Estimated by a model fitted to DFT

compound	functional	remark	work of interfacial separation [J/m^2]
KHoS₂ (0001) (R-3m) with a Cu (111) (Fm-3m) overlayer	surrogate r2SCAN+rVV10	this method failed a lab check: work of separation	0.34